Machine-learning estimates, not calculations

α-quartz SiO2, substitutional Be on the Si sublattice next to an extra, interstitial Li atom; ML-estimated HSE06 (remark: shallow levels aren't counted); ε(0/-1) above the valence band maximum 1.76 eV
HfO2 in Pca21, K_Hf-N_O pair; ML-predicted HSE06 (remark: shallow levels aren't counted); transition level above valence band (-2/-4) 3.06 eV